Approximate values from a learned model for materials that may not exist (not first-principles results)

| Compound | Space group | System | Theory | Result |
|---|---|---|---|---|
| V6SiAs(111) surface | Pm-3 | - | ML-RPBE | adsorption energy of OOH calculated with the RPBE functional 1.87 eV |
| RhBi3 | Im-3 | (100) surface | an ML model of the study of adsorption in HSE06 (starting from r2SCAN's structures) | E_ads of CO (HSE06) -1.24 eV |